Surrogate-model predictions

## Rh(001)/Mo-ended Mo2B(001) (CuAl2 structure) interface
estimated r²SCAN+rVV10 results
remark: this method has passed no lab check, and failed one on pairs that react
work of separation (WoS): 6.13 J m⁻²

## R-3m B13C2(0001)/P-6m2 WN(0001) stack
estimated r²SCAN+rVV10 results
work of interfacial separation: 6.46 J m⁻²

## Rh(111)/CdF2(111) (fluorite structure) interface
estimated r²SCAN+rVV10 results
remark: this method failed a lab check: a work of adhesion's change between two substrates
work of separation (WoS): 0.98 J m⁻²

## Pnma Pt3Ge2(100)/Pbam Y4C5(110) stack
estimated r²SCAN+rVV10 results
work of interfacial separation: 3.12 J m⁻²

## I41/amd Sn(100) on Fm-3m Cu(100)
estimated r²SCAN+rVV10 results
work of interfacial separation: 2.06 J m⁻²

## P-6m2 WC(10-11)/Pnma TiSi(001) stack
estimated r²SCAN+rVV10 results
work of interfacial separation: 3.73 J m⁻²

## Fm-3m Rh2P(111)/I23 Bi12GeO20(110) stack
estimated r²SCAN+rVV10 results
remark: this method failed a lab check: work of separation
work of interfacial separation: 0.85 J m⁻²

## I-43m Pd16S7(110)/Pm-3m TbMg(110) stack
estimated r²SCAN+rVV10 results
work of interfacial separation: 3.38 J m⁻²

## R-3c RhF3(01-12)/R-3c TeO3(01-12) stack
estimated r²SCAN+rVV10 results
work of interfacial separation: 2.75 J m⁻²

## I41/amd TiO2(101)/R3m KBrO3(11-20) stack
estimated r²SCAN+rVV10 results
work of interfacial separation: 0.61 J m⁻²

## P63/mmc Ru(0001)/Pm-3m ThTe(111) stack
estimated r²SCAN+rVV10 results
work of interfacial separation: 3.41 J m⁻²

## I4/mcm Hf2Si(211) on Fm-3m Co(110)
estimated r²SCAN+rVV10 results
work of interfacial separation: 3.91 J m⁻²